# Surrogate-model predictions for materials that may not exist (not first-principles results)

- Bi₂TiO₅ (#15): ML-r2SCAN+U vibrational free energy (1000 K) -304 meV/atom
- Nd3BiO3 (C2/m): ML-r2SCAN vibrational free energy (1000 K) -366 meV/atom
- Zn₂SnSiC₄ (#82): ML-r2SCAN vibrational free energy (1000 K) -175 meV/atom
- V₅B₆ (#65): ML-r2SCAN vibrational free energy (1000 K) -104 meV/atom
- MnCoSi₂Ag₄Te₈ (#42): ML-r2SCAN+rVV10 vibrational free energy (1000 K) -499 meV/atom
- Y4Si2SnO12 (P4/n): ML-r2SCAN vibrational free energy (1000 K) -185 meV/atom
- Cu2MnGeSe2S2 (C2): ML-r2SCAN vibrational free energy (1000 K) -397 meV/atom
- BaAl3 (P63/mmc): ML-r2SCAN vibrational free energy (1000 K) -389 meV/atom
- U₃TiCuGe₃O₁₈ (#13): ML-r2SCAN+U vibrational free energy (1000 K) -216 meV/atom
- MoMnB₂ (#62): ML-r2SCAN vibrational free energy (1000 K) -167 meV/atom
- Co(SO₄)F (#2): ML-r2SCAN+U vibrational free energy (1000 K) -172 meV/atom
- Bi₂AlCrO₆ (#146): ML-r2SCAN+U vibrational free energy (1000 K) -231 meV/atom